Source of all values: a machine-learned model estimating the named method's output, not calculations or measurements. Some random noise has been added.

Checked the ML-estimated DFT-r2SCAN relaxed separation work (lower of the values for leaving the impurity on the film or on the substrate) for Ru (0001) on fluorite-structured CaF$_2$ (111) with 0.15 ML of phosphorus between them (remark: not checked against measurements) and got about 0.21 J/m².
In this work, the relaxed work of adhesion for Ti-terminated 211 MAX-structured Ti$_2$SC (0001) coated with Ag (111), with an amount of hydrogen equivalent to 3/4 ML at the boundary (remark: this method has passed no lab check, and failed one on pairs that react) at the ML-estimated r2SCAN+rVV10 level is about 1.4 J/m².
The ML-estimated r2SCAN+rVV10 functional places the work of separation after relaxation for rock salt-structured TiC (110) covered first with fluorine at a dose of 7.6e14 cm^-2 and then with Re (0001) (remark: this method has passed no lab check, and failed one on pairs that react) at 1.63 J/m².
The relaxed separation energy per unit area obtained with ML-estimated r2SCAN+rVV10 for Sc (0001) on TaN-terminated TaN (0001) (ε-TaN type) with 4.3 atoms/nm² of oxygen between them (remark: this method has passed no lab check, and failed one on pairs that react) is 4.9 J/m².
For reference, the ML-estimated r2SCAN+rVV10 work of separation for Pt (001) on Hf-terminated orthorhombic perovskite-structured SrHfO$_3$ (010) with fluorine at a dose of 1.1e15 cm^-2 where the two meet (remark: this method failed a lab check: a work of adhesion's change between two substrates) is 1.8 J/m².
Entry for the Cu (111)-on-paratellurite-structured TeO$_2$ (101) interface carrying oxygen impurities at 1.4e15 cm⁻² (remark: not checked against measurements): ML-estimated DFT-r2SCAN work of separation (relaxed separated slabs minus the joined interface, per unit area, with the impurity on its preferred side) = about 0.1 J/m².
The ML-estimated r2SCAN+rVV10 data give the interfacial work of separation for an interface holding a sheet density of 5.6e14 fluorine atoms per cm² between Cr (110) and scheelite-structured PbWO$_4$ (101) (remark: this method failed a lab check: a work of adhesion's change between two substrates) as 0.4 J/m².
Within the ML-estimated r2SCAN+rVV10 approximation, the relaxed film-substrate work of separation for Bi (0001) bonded to W-terminated tungsten carbide-structured WC (0001) with oxygen impurities at 1.3e15 cm⁻² in between (remark: this method has passed no lab check, and failed one on pairs that react) takes the value 0.3 J/m².
Here the relaxed adhesion energy (work per area to split the interface, minimized over which surface keeps the impurity) for Ag (001) deposited over 10.8 boron atoms per square nanometre on ZrO$_2$ (001) (tetragonal zirconia type) (remark: this method failed a lab check: a work of adhesion's change between two substrates) is given by ML-estimated r2SCAN+rVV10 as 1.0 J/m².
As for In (101) in contact with aluminium diboride-structured MgB$_2$ (10$\bar{1}$1) across an interface containing 1.0e15 atoms/cm² of chlorine (remark: not checked against measurements), the relaxed separation energy per unit area with ML-estimated DFT-r2SCAN comes out at 0.4 J/m².
What does ML-estimated r2SCAN+rVV10 give for the interfacial work of separation (both surfaces relaxed, impurity retained by the one that binds it more strongly) of the interface between Fe (110) and MnP-structured NiGe (011) containing 1.9 atoms of sulfur per square nanometre (remark: this method has passed no lab check, and failed one on pairs that react)? 2.4 J/m².
The value we adopt for the ML-estimated DFT-r2SCAN separation energy per unit area (after relaxation, impurity kept on the side that minimizes the energy) of a film of Rh (001) on B-terminated aluminium diboride-structured NbB$_2$ (0001) with carbon at a coverage of 3/4 ML at the interface (remark: not checked against measurements) is about 1.12 J/m².
At the ML-estimated DFT-r2SCAN level, the relaxed interfacial work of separation for rhombohedral trifluoride-structured AlF$_3$ (01$\bar{1}$2) covered first with fluorine at an areal density of 13.2 nm^-2 and then with Pt (111) (remark: not checked against measurements) is 0.06 J/m².
Note that the ML-estimated DFT-r2SCAN relaxed interfacial work of separation for the Na (110)-on-TaN (001) (rock salt type) interface carrying aluminum at 11.3 atoms per nm² (remark: not checked against measurements) is 0.67 J/m².
